crystal, symmetry, method, result
KTl2S3Cl, #212, ML-r²SCAN, optical dielectric constant calculated with r2SCAN 5.5
Ni3Al2Ge6O18, #192, ML-r²SCAN, high-frequency dielectric constant ε∞ 3.5
Cs6SBr4, #167, ML-r²SCAN and r²SCAN+rVV10, high-frequency dielectric constant ε∞ 2.8
Cs2HfO4, #38, ML-HSE06, high-frequency dielectric constant ε∞ 2.8
SrAl2B28, #1, ML-r²SCAN, high-frequency dielectric constant ε∞ 10
Cs3NdMo3O12, #62, ML-r²SCAN, high-frequency dielectric constant ε∞ 2.9
CaY2PdO6, #146, ML-r²SCAN, high-frequency dielectric constant ε∞ 5.0
SrAs2O6, #136, ML-r²SCANh, high-frequency dielectric constant ε∞ 3.7